Na<sub>2</sub>Mg<sub>3</sub>F<sub>8</sub> [C2/m, no. 12], Na/Mg site exchange, charge: 0
functional: ML-DFT-r2SCAN
formation energy of a pair of neighbouring anti-site defects: 0.90 eV

Y4Rh7Ge6 [Im-3m], Ge and Rh on each other's sites, charge: 0
functional: ML-DFT-r2SCAN
formation energy of a pair of neighbouring anti-site defects: 2.14 eV

Te11Ru4Rh2 [P3m1], Rh and Ru on each other's sites, charge: 0
functional: ML-DFT-r2SCAN
formation energy of a pair of neighbouring anti-site defects: -0.04 eV

Ti<sub>3</sub>AsN [Cmcm, no. 63], As/N site exchange, charge: 0
functional: ML-DFT-r2SCAN
formation energy of a pair of neighbouring anti-site defects: 4.11 eV

Ag<sub>2</sub>HgPbSe<sub>4</sub> [I-42m, no. 121], Ag/Hg site exchange, charge: 0
functional: ML-DFT-r2SCAN
formation energy of a pair of neighbouring anti-site defects: 0.02 eV

AgAlSn [P2<sub>1</sub>/m, no. 11], Sn/Ag site exchange, charge: 0
functional: ML-DFT-r2SCAN
formation energy of a pair of neighbouring anti-site defects: 0.62 eV

LaYPtZn [Amm2, no. 38], Zn/La site exchange, charge: 0
functional: ML-DFT-r2SCAN
formation energy of a pair of neighbouring anti-site defects: 1.83 eV

Sc<sub>2</sub>S<sub>3</sub> [P2<sub>1</sub>/m, no. 11], Sc/S site exchange, charge: 0
functional: ML-DFT-r2SCAN
formation energy of a pair of neighbouring anti-site defects: 7.64 eV

Hf<sub>4</sub>TlC<sub>3</sub>Bi [P2<sub>1</sub>/m, no. 11], Hf/C site exchange, charge: 0
functional: ML-DFT-r2SCAN
formation energy of a pair of neighbouring anti-site defects: 6.75 eV

LaMg<sub>4</sub>Sc<sub>4</sub>ZnGa<sub>6</sub> [Pnma, no. 62], Ga/Sc site exchange, charge: 0
functional: ML-DFT-r2SCAN
formation energy of a pair of neighbouring anti-site defects: 1.67 eV

Sr<sub>3</sub>MnHf<sub>2</sub>O<sub>9</sub> [P-3m1, no. 164], Mn/Hf site exchange, charge: 0
functional: ML-DFT-r2SCAN
formation energy of a pair of neighbouring anti-site defects: 1.65 eV

Sc<sub>5</sub>NiRu<sub>4</sub> [P4/mmm, no. 123], Ni/Ru site exchange, charge: 0
functional: ML-DFT-r2SCAN
formation energy of a pair of neighbouring anti-site defects: -0.19 eV